Approximate values from a learned model for materials that may not exist (not simulated directly).

Sr2ZrO4 (space group I4/mmm); ML-r2SCAN; r2SCAN electronic dielectric constant 3.85
NaNiH9C2O10 (space group No. 2); ML-HSE06; high-frequency relative permittivity 2.34
La3Se3O (space group No. 82); ML-HSE06; high-frequency relative permittivity 7.95
InZnAsSe (space group No. 31); ML-r2SCAN; r2SCAN electronic dielectric constant 9.0